Machine-learning estimates, not calculations

Crystal & Theory & Remark & Result \\
\hline
hexagonal Ti(10$\bar{1}$0) deposited on cubic PdAs$_{2}$(100) & surrogate r2SCAN+rVV10 & - & ideal work of separation (W$_{sep}$) 3.64 J m⁻² \\
interface between Al(001) and B-ended Mo$_{2}$B(001) & surrogate r2SCAN+rVV10 & this method has passed no lab check, and failed one on pairs that react & separation work 3.36 J m⁻² \\
Pm-3n Cr3Si(100) on Fd-3m YPt2(110) & surrogate r2SCAN+rVV10 & - & ideal work of separation (W$_{sep}$) 3.72 J m⁻² \\
hexagonal Hf$_{5}$Si$_{3}$(10$\bar{1}$0) deposited on cubic Ge(110) & surrogate r2SCAN+rVV10 & this method failed a lab check: work of separation & ideal work of separation (W$_{sep}$) 3.16 J m⁻² \\
P63/mmc Er(10-11) on Fm-3m CaF2(111) & surrogate r2SCAN+rVV10 & this method failed a lab check: work of separation & ideal work of separation (W$_{sep}$) 0.89 J m⁻² \\
cubic CoSi(100) deposited on cubic LiCl(100) & surrogate r2SCAN+rVV10 & this method failed a lab check: work of separation & ideal work of separation (W$_{sep}$) 0.35 J m⁻² \\
cubic Ag(111) deposited on hexagonal Ti$_{3}$SiC$_{2}$(0001) & surrogate r2SCAN+rVV10 & - & ideal work of separation (W$_{sep}$) 3.32 J m⁻² \\
tetragonal TiAl(110) deposited on tetragonal ZrO$_{2}$(001) & surrogate r2SCAN+rVV10 & this method failed a lab check: work of separation & ideal work of separation (W$_{sep}$) 1.71 J m⁻² \\